ML-HSE06 hybrid DFT predicts that monoclinic C18H24Br4Se2S8 (space group C2/m) has an estimated fundamental gap including spin–orbit effects of 2.26 eV. ML-r2SCAN meta-GGA predicts that rhombohedral U3Fe2Co4N3 (space group R-3m) has an estimated fundamental gap including spin–orbit effects of 0.00 eV. ML-r2SCAN+rVV10 predicts that monoclinic La2Te (space group C2/m) has an estimated fundamental gap including spin–orbit effects of 0.00 eV. ML-HSE06 hybrid DFT gives tetragonal Y6Zr5Co4O25 (space group P4/nmm) an estimated fundamental gap including spin–orbit effects of 2.90 eV. ML-r2SCAN+rVV10 predicts that rhombohedral Cs3Tl3BaI8 (space group R-3m) has an estimated fundamental gap including spin–orbit effects of 3.26 eV. ML-r2SCAN meta-GGA gives orthorhombic Ho3As2Se (space group Immm) (remark: 4f levels left out) an estimated fundamental gap including spin–orbit effects of 0.00 eV. ML-r2SCAN meta-GGA predicts that cubic UHfFeIr (space group F-43m) has an estimated fundamental gap including spin–orbit effects of 0.00 eV. ML-r2SCAN meta-GGA gives rhombohedral RhCo2Te4 (space group R-3m) an estimated fundamental gap including spin–orbit effects of 0.00 eV.